These calculated values have been blurred a little, so none is exact.

When the nitrogen-silicon pair (N_O–Si_Ge) in alpha-quartz GeO2 is treated with approximate r2SCAN, the lowest total energy found for defects 3.39 Å apart minus that of the nearest pair in the -1 charge state is -0.5 eV.
Note that the approximate r2SCAN lowest total energy found for defects 4.19 Å apart minus that of the nearest pair in the 0 charge state for F on O's site next to N on O's site in HfSiO4 (I41/amd) is about 0.4 eV.
Next is the nitrogen-yttrium pair (N_O–Y_Zr) in ZrSiO4 (#141), where approximate r2SCAN puts the lowest total energy found for defects 4.37 Å apart minus that of the nearest pair in the -2 charge state at about -0.4 eV.
Q: What is the approximate r2SCAN lowest total energy found for defects 3.79 Å apart minus that of the nearest pair in the +3 charge state for the fluorine-vacancy pair (F_O–Va_O) in α-Al2O3? A: about 0.38 eV.
Note on the carbon-silicon pair (C_As–Si_B) in cubic BAs: lowest total energy found for defects 3.97 Å apart minus that of the nearest pair in the 0 charge state with approximate r2SCAN is about 1.3 eV.
For the selenium-zinc pair (Se_P–Zn_In) in cubic InP (#216), approximate r2SCAN gives the lowest total energy found for defects 4.9 Å apart minus that of the nearest pair in the 0 charge state as about -0.1 eV.
Estimated lowest total energy found for defects 5.68 Å apart minus that of the nearest pair in the 0 charge state for B on Ge's site next to Sb on Ge's site in diamond-cubic Ge (Fd-3m) (approximate r2SCAN): about 0.32 eV.
For the lowest total energy found for defects 3.74 Å apart minus that of the nearest pair in the +1 charge state for the arsenic-carbon pair (As_N–C_Ga) in hexagonal GaN (remark: As_N–C_Ga(+1) can rearrange into a lower defect; As_N–C_Ga can rearrange into a lower defect), the approximate r2SCAN value is 1.67 eV.
Based on approximate r2SCAN, the lowest total energy found for defects 4.5 Å apart minus that of the nearest pair in the -1 charge state for the calcium-scandium pair (Ca_Ga–Sc_Ga) in hexagonal GaN is estimated at about -0.2 eV.
With the approximate r2SCAN functional, the lowest total energy found for defects 4.28 Å apart minus that of the nearest pair in the 0 charge state for the fluorine-lutetium pair (F_O–Lu_Hf) in monoclinic HfO2 works out to 0.43 eV.
[approximate r2SCAN] The lowest total energy found for defects 5.67 Å apart minus that of the nearest pair in the -2 charge state for the beryllium-zinc pair (Be_Ga–Zn_Ga) in zincblende GaAs (#216) is about 0.11 eV.
Density functional theory with approximate r2SCAN puts the lowest total energy found for defects 3.61 Å apart minus that of the nearest pair in the +1 charge state for the gallium-vacancy pair (Ga_Sn–Va_O) in rutile SnO2 (#136) at 0.5 eV.
Approximate r2SCAN predicts the lowest total energy found for defects 4.35 Å apart minus that of the nearest pair in the 0 charge state for a carbon divacancy (Va_C–Va_C) in 4H-SiC to be about 1.8 eV.
The value we adopt for the approximate r2SCAN lowest total energy found for defects 4.49 Å apart minus that of the nearest pair in the -1 charge state of the nitrogen-tin pair (N_O–Sn_Hf) in monoclinic HfO2 (#14) is 0.13 eV.
We report the approximate r2SCAN lowest total energy found for defects 4.33 Å apart minus that of the nearest pair in the +2 charge state for the fluorine-germanium pair (F_O–Ge_Al) in α-Al2O3 as -0.1 eV.
